Machine-learning estimates, not calculations

polar orthorhombic HfO2, As on O's site next to Zr on Hf's site
functional: estimated HSE06
remark: shallow levels aren't counted
position of the +7/+5 level above the VBM: 0.96 eV

α-Al2O3, W substituting for Al and Si substituting for Al on neighbouring sites
functional: ML-HSE06
remark: shallow levels aren't counted
location of ε(+4/+3) above the valence band edge: 2 eV